Surrogate-model predictions

* low quartz (silicon dioxide), complex of a Te-on-O substitution and a Cd-on-Si substitution: estimated hybrid DFT (HSE06) complex binding energy (positive means attraction) for neutral pair from neutral constituents 4.15 eV
* zinc-blende GaAs (space group F-43m), Cu on Ga's site next to Ta on Ga's site: estimated hybrid DFT (HSE06) complex binding energy (positive means attraction) for Cu_Ga[-] + Ta_Ga[2+] → (Cu_Ga-Ta_Ga)[+] 0.66 eV
* h-boron nitride, complex of a B monovacancy and a La-on-B substitution: estimated hybrid DFT (HSE06) complex binding energy (positive means attraction) for La_B[0] + V_B[2-] → (La_B-V_B)[2-] 3.07 eV
* calcium fluoride (CaF₂) (space group Fm3̄m, cubic), complex of a Na-on-Ca substitution and a Be-on-Ca substitution: ML-hybrid DFT (HSE06) complex binding energy (positive means attraction) for neutral pair from neutral constituents 0.76 eV
* 3C-silicon carbide, complex of a Cl-on-C substitution and an Al-on-Si substitution: ML-estimated hybrid DFT (HSE06) complex binding energy (positive means attraction) for Al_Si[-] + Cl_C[3+] → (Al_Si-Cl_C)[2+] 2.11 eV
* theta-aluminum oxide, complex of a W-on-Al substitution and a Ga-on-Al substitution: estimated hybrid DFT (HSE06) complex binding energy (positive means attraction) for Ga_Al[0] + W_Al[2+] → (Ga_Al-W_Al)[2+] -0.08 eV
* hafnia (HfO₂) (space group Pca2₁, orthorhombic), complex of the N interstitial and a Si-on-Hf substitution: ML-predicted hybrid DFT (HSE06) complex binding energy (positive means attraction) for Si_Hf[0] + Nᵢ[2+] → (Si_Hf-Nᵢ)[2+] 1.8 eV
* m-zirconium dioxide, complex of an O self-interstitial and a N-on-O substitution: surrogate hybrid DFT (HSE06) complex binding energy (positive means attraction) for Fermi level at the host's own trapped hole's level 0.37 eV
* ordered Hf₀.₅Zr₀.₅O₂ (space group Pc, monoclinic), complex of a Ti-on-Hf substitution and a Be-on-Zr substitution, atomically ordered alloy: ML-predicted hybrid DFT (HSE06) complex binding energy (positive means attraction) for Be_Zr[0] + Ti_Hf[0] → (Be_Zr-Ti_Hf)[0] 0.44 eV
* zircon-type hafnium orthosilicate, complex of an Y-on-Hf substitution and a P-on-Hf substitution: estimated hybrid DFT (HSE06) complex binding energy (positive means attraction) for P_Hf[3-] + Y_Hf[-] → (P_Hf-Y_Hf)[4-] -0.69 eV
* β-gallium(III) oxide (space group C2/m, monoclinic), complex of the Na interstitial and the Mn interstitial: ML-hybrid DFT (HSE06) complex binding energy (positive means attraction) for Mnᵢ[0] + Naᵢ[+] → (Mnᵢ-Naᵢ)[+] 0.14 eV
* diamond cubic Si (space group Fd-3m), interstitial Co next to interstitial Mn: estimated hybrid DFT (HSE06) complex binding energy (positive means attraction) for Coᵢ[+] + Mnᵢ[0] → (Coᵢ-Mnᵢ)[+] 0.47 eV